{"compound": "RaLaNiRuO6", "space_group": "#82", "system": "pair of Ra_Ni and Ni_Ra antisite defects, charge: 0", "method": "ML-r²SCAN", "ΔE for site exchange of a nearby atom pair [eV]": 4.39}
{"compound": "ErMo2Ni", "space_group": "Amm2, orthorhombic", "system": "nickel–erbium anti-site defect pair, charge: 0", "method": "ML-r²SCAN", "ΔE for site exchange of a nearby atom pair [eV]": 3.29}
{"compound": "HfN3 (hafnium nitride)", "space_group": "#194", "system": "pair of N_Hf and Hf_N antisite defects, charge: 0", "method": "ML-r²SCAN", "ΔE for site exchange of a nearby atom pair [eV]": 6.05}
{"compound": "CaNiGe (calcium nickel germanide)", "space_group": "#62", "system": "pair of Ge_Ni and Ni_Ge antisite defects, charge: 0", "method": "ML-r²SCAN", "ΔE for site exchange of a nearby atom pair [eV]": 1.68}
{"compound": "BaHf(TaO4)2", "space_group": "C2/m", "system": "Ba and Hf on each other's sites, charge: 0", "method": "ML-r²SCAN", "ΔE for site exchange of a nearby atom pair [eV]": 3.95}
{"compound": "TiOsP (titanium osmium phosphide)", "space_group": "#62", "system": "pair of Os_Ti and Ti_Os antisite defects, charge: 0", "method": "ML-r²SCAN", "ΔE for site exchange of a nearby atom pair [eV]": 2.20}
{"compound": "Pa-Fe-Co compound Pa2Fe3Co", "space_group": "#8", "system": "pair of Pa_Co and Co_Pa antisite defects, charge: 0", "method": "ML-r²SCAN", "ΔE for site exchange of a nearby atom pair [eV]": 1.20}
{"compound": "Y-Ir compound Y3Ir", "space_group": "#223", "system": "pair of Ir_Y and Y_Ir antisite defects, charge: 0", "method": "ML-r²SCAN", "ΔE for site exchange of a nearby atom pair [eV]": 3.72}
{"compound": "VCuSi (vanadium copper silicide)", "space_group": "#194", "system": "V–Cu exchange defect, charge: 0", "method": "ML-r²SCAN", "ΔE for site exchange of a nearby atom pair [eV]": 1.83}
{"compound": "Ta-In-Ga-Fe compound Ta6InGaFe", "space_group": "#189", "system": "pair of In_Ta and Ta_In antisite defects, charge: 0", "method": "ML-r²SCAN", "ΔE for site exchange of a nearby atom pair [eV]": 1.10}
{"compound": "Ba5Ge3", "space_group": "P63/mcm", "system": "Ge and Ba on each other's sites, charge: 0", "method": "ML-r²SCAN", "ΔE for site exchange of a nearby atom pair [eV]": 3.16}
{"compound": "Ca2HfO4", "space_group": "Pbam", "system": "Ca and Hf on each other's sites, charge: 0", "method": "ML-r²SCAN", "ΔE for site exchange of a nearby atom pair [eV]": 1.43}
{"compound": "Li2RuGeS4", "space_group": "#121", "system": "pair of Li_Ru and Ru_Li antisite defects, charge: 0", "method": "ML-r²SCAN", "ΔE for site exchange of a nearby atom pair [eV]": 1.13}
{"compound": "Zr2GaN (zirconium gallium nitride)", "space_group": "#194", "system": "pair of Ga_Zr and Zr_Ga antisite defects, charge: 0", "method": "ML-r²SCAN", "ΔE for site exchange of a nearby atom pair [eV]": 4.16}
{"compound": "Pd-Cu-Au compound Pd2Cu8Au", "space_group": "#12", "system": "pair of Cu_Pd and Pd_Cu antisite defects, charge: 0", "method": "ML-r²SCAN", "ΔE for site exchange of a nearby atom pair [eV]": 0.01}
{"compound": "Ta-Zn compound Ta5Zn3", "space_group": "#140", "system": "pair of Zn_Ta and Ta_Zn antisite defects, charge: 0", "method": "ML-r²SCAN", "ΔE for site exchange of a nearby atom pair [eV]": 1.43}
{"compound": "Sn-Ag compound Sn3Ag5", "space_group": "#63", "system": "pair of Ag_Sn and Sn_Ag antisite defects, charge: 0", "method": "ML-r²SCAN", "ΔE for site exchange of a nearby atom pair [eV]": 0.25}
{"compound": "LaYSn4Pd2Rh2", "space_group": "#99", "system": "pair of Sn_Rh and Rh_Sn antisite defects, charge: 0", "method": "ML-r²SCAN", "ΔE for site exchange of a nearby atom pair [eV]": 1.56}
{"compound": "Na3Ca2PaS6 (sodium calcium protactinium sulfide)", "space_group": "#12", "system": "pair of Ca_Na and Na_Ca antisite defects, charge: 0", "method": "ML-r²SCAN", "ΔE for site exchange of a nearby atom pair [eV]": 0.30}
{"compound": "IrZnCu2", "space_group": "P4/mmm", "system": "Ir and Zn on each other's sites, charge: 0", "method": "ML-r²SCAN", "ΔE for site exchange of a nearby atom pair [eV]": 0.51}
{"compound": "Al2PAs", "space_group": "P-4m2", "system": "As and P on each other's sites, charge: 0", "method": "ML-r2SCAN+rVV10", "ΔE for site exchange of a nearby atom pair [eV]": -0.03}
{"compound": "SrMgGeO4", "space_group": "#62", "system": "pair of Sr_Mg and Mg_Sr antisite defects, charge: 0", "method": "ML-r²SCAN", "ΔE for site exchange of a nearby atom pair [eV]": 1.69}
{"compound": "tin monotelluride (SnTe)", "space_group": "#160", "system": "pair of Sn_Te and Te_Sn antisite defects, charge: 0", "method": "ML-r2SCAN+rVV10", "ΔE for site exchange of a nearby atom pair [eV]": 1.60}
{"compound": "Co3Bi2", "space_group": "Pnma", "system": "Co and Bi on each other's sites, charge: 0", "method": "ML-r²SCAN", "ΔE for site exchange of a nearby atom pair [eV]": 2.06}
{"compound": "La-Ir-Ga compound LaIr2Ga2", "space_group": "#129", "system": "pair of Ir_Ga and Ga_Ir antisite defects, charge: 0", "method": "ML-r²SCAN", "ΔE for site exchange of a nearby atom pair [eV]": 1.38}
{"compound": "Ag3PaSeO3", "space_group": "#161", "system": "pair of Pa_O and O_Pa antisite defects, charge: 0", "method": "ML-r²SCAN", "ΔE for site exchange of a nearby atom pair [eV]": 9.45}
{"compound": "Co-Bi compound CoBi3", "space_group": "#204", "system": "pair of Co_Bi and Bi_Co antisite defects, charge: 0", "method": "ML-r²SCAN", "ΔE for site exchange of a nearby atom pair [eV]": 4.31}
{"compound": "V7Co", "space_group": "Im-3m", "system": "Co and V on each other's sites, charge: 0", "method": "ML-r²SCAN", "ΔE for site exchange of a nearby atom pair [eV]": -0.03}
{"compound": "Ru4Si (ruthenium silicide)", "space_group": "#8", "system": "pair of Ru_Si and Si_Ru antisite defects, charge: 0", "method": "ML-r²SCAN", "ΔE for site exchange of a nearby atom pair [eV]": 0.31}
{"compound": "Sr-Cu-Al compound SrCu2Al3", "space_group": "#191", "system": "pair of Al_Cu and Cu_Al antisite defects, charge: 0", "method": "ML-r²SCAN", "ΔE for site exchange of a nearby atom pair [eV]": 0.52}
{"compound": "Ni2Al3", "space_group": "Pmm2", "system": "Al and Ni on each other's sites, charge: 0", "method": "ML-r²SCAN", "ΔE for site exchange of a nearby atom pair [eV]": 1.89}
{"compound": "Ta-Rh compound TaRh", "space_group": "#123", "system": "pair of Ta_Rh and Rh_Ta antisite defects, charge: 0", "method": "ML-r²SCAN", "ΔE for site exchange of a nearby atom pair [eV]": 1.38}